Predictions of a model fitted to DFT for real and hypothetical materials (not simulated directly):

[ML-r²SCAN] ScCd₂Al intermetallic (No. 225): bulk modulus = 77 GPa